Machine-learning estimates, not calculations

Fm-3m Ir(111) on Pnma Co2Si(001) / ML-predicted r²SCAN+rVV10 / work of separation 4.86 J/m²
Ti5Si3(10-10) covered by Zr(10-11) / ML-predicted r²SCAN+rVV10 / work of separation 3.98 J/m²
P63/mmc Cr2AlC(10-10) on P42/mnm GeO2(110) / ML-predicted r²SCAN+rVV10 (remark: this method failed a lab check: work of separation) / work of separation 1.62 J/m²
YNi2(111) covered by Ru(10-11) / ML-predicted r²SCAN+rVV10 / work of separation 3.99 J/m²